Estimates for ideal, clean interfaces

Ta(110) on top of KCl(001) was studied in surrogate r2SCAN+rVV10 (remark: this method failed a lab check: a work of adhesion's change between two substrates), where its work of interfacial separation per unit area equals 0.4 J/m^2.
hexagonal HfB2(0001) covered by cubic ScRh3(110) was studied in surrogate r2SCAN+rVV10, where its interface separation energy equals 5.9 J/m^2.
hexagonal WSe2(0001) covered by orthorhombic BaSiO3(001) was studied in surrogate r2SCAN+rVV10, where its interface separation energy equals 0.3 J/m^2.
tetragonal TaAs(101) covered by cubic Ni(100) was studied in surrogate r2SCAN+rVV10, where its interface separation energy equals 3.8 J/m^2.
Within surrogate r2SCAN+rVV10, tetragonal Ba4As2O(001) covered by tetragonal Hf3Te2(001) (remark: this method failed a lab check: work of separation) is found to have an interface separation energy of 0.5 J/m^2.
Within surrogate r2SCAN+rVV10, tetragonal CaHCl(001) covered by monoclinic ZrSe3(001) is found to have an interface separation energy of 0.2 J/m^2.
tetragonal AuI(001) covered by tetragonal IrO2(100) was studied in surrogate r2SCAN+rVV10 (remark: this method failed a lab check: work of separation), where its interface separation energy equals 0.5 J/m^2.
Within surrogate r2SCAN+rVV10, monoclinic MgWO4(110) covered by HfO2(010) (Pbca) is found to have an interface separation energy of 1.9 J/m^2.
Within surrogate r2SCAN+rVV10, hexagonal TaB2(10-11) covered by hexagonal Y5Si3(10-10) is found to have an interface separation energy of 3.2 J/m^2.
P213 CoSi(111) on P-3m1 TiSe2(0001) was studied in surrogate r2SCAN+rVV10, where its interface separation energy equals 1.9 J/m^2.
In(101) on Li2SiO3(100) (lithium metasilicate structure) was studied in surrogate r2SCAN+rVV10 (remark: this method failed a lab check: a work of adhesion's change between two substrates), where its work of interfacial separation per unit area equals 0.3 J/m^2.
Within surrogate r2SCAN+rVV10, cubic BaSnO3(100) covered by cubic ScNiSb(110) is found to have an interface separation energy of 2.4 J/m^2.